Task: estimate the ML-r²SCAN+rVV10 result for Li(110) on Co-ended CoSi(111) (FeSi structure) (remark: this method failed a lab check).
Answer: interface separation energy 2.42 J m⁻²

Q: What does ML-r2SCAN give for Ge and Pt on each other's sites in LaPtGe3 (I4mm) (charge: 0)?
A: The total energy change on exchanging the positions of two nearby atoms is 1.03 eV.

Task: estimate the ML-r2SCAN result for a (100)-oriented Ge2Pd5Sn surface (Pbam, no. 55).
Answer: energy of adsorption of NH3 (r²SCAN meta-GGA) -0.77 eV

Task: estimate the ML-r2SCAN result for LaCoAlSrP3 (Pbcm, no. 57).
Answer: estimated band-gap energy 0.00 eV

Task: estimate the ML-r²SCAN+rVV10 with HSE06 band edges result for monolayer BiOCl contacted by Ru(0001) (remark: this method failed a lab check).
Answer: ΦBn -0.30 eV

Q: What does ML-r²SCAN+D3 give for amorphous As6Sb4Te90 (at.%) (remark: a learned potential made the glass)?
A: The formation energy per atom is 0.11 eV/atom.

Q: What does ML-QSGW give for indium orthoarsenate (Pn-3m, no. 224)?
A: The estimated band-gap energy is 5.47 eV.

Q: What does ML-r²SCAN+rVV10 give for Ba6AsP2S (R3m, no. 160)?
A: The bulk modulus is 24.0 GPa.